# Machine-learning estimates for known or invented materials (not simulated directly)

According to ML-r²SCAN+rVV10, a hafnium(0001)/rhombohedral perovskite-type lanthanum aluminate (11−20) stack (remark: this method failed a lab check) has a work of separation W_sep of 2.14 J/m^2.
According to ML-r²SCAN+rVV10, a lanthanum(111)/spinel-type magnesium aluminate (001) stack (remark: this method failed a lab check) has a work of separation W_sep of 0.94 J/m^2.
At the ML-r²SCAN+rVV10 level, TiN(001) on AlF3(10−10) (rhombohedral trifluoride structure) (remark: this method failed a lab check) shows a work of separation W_sep of 0.50 J/m^2.
At the ML-r²SCAN+rVV10 level, CuPd(110) on Mo-ended SrMoO3(001) (cubic perovskite structure) (remark: this method failed a lab check) shows a work of separation W_sep of 2.01 J/m^2.
At the ML-r²SCAN+rVV10 level, an yttrium(0001)/rock salt-type sodium fluoride (001) stack (remark: this method failed a lab check) shows a work of separation W_sep of 0.50 J/m^2.
According to ML-r²SCAN+rVV10, Nb(110) on Hf-ended HfB2(0001) (aluminium diboride structure) (remark: this method failed a lab check) has a work of separation W_sep of 4.55 J/m^2.
At the ML-r²SCAN+rVV10 level, a palladium(001)/CrB-type niobium monoboride (010) stack (remark: this method failed a lab check) shows a work of separation W_sep of 4.94 J/m^2.
At the ML-r²SCAN+rVV10 level, a cobalt(0001)/Sn-terminated 211 MAX-type titanium tin carbide (0001) stack (remark: this method failed a lab check) shows a work of separation W_sep of 2.96 J/m^2.
According to ML-r²SCAN+rVV10, a molybdenum(110)/lithium niobate-type lithium niobate (11−20) stack (remark: this method failed a lab check) has a work of separation W_sep of 2.13 J/m^2.
According to ML-r²SCAN+rVV10, a rhenium(0001)/Ti-terminated tetragonal perovskite-type lead titanate (100) stack (remark: this method failed a lab check) has a work of separation W_sep of 1.91 J/m^2.
According to ML-r²SCAN+rVV10, Ir(001) on HfC(001) (rock salt structure) (remark: this method failed a lab check) has a work of separation W_sep of 3.89 J/m^2.
According to ML-r²SCAN+rVV10, a platinum(001)/MnP-type platinum silicide (210) stack (remark: this method failed a lab check) has a work of separation W_sep of 3.87 J/m^2.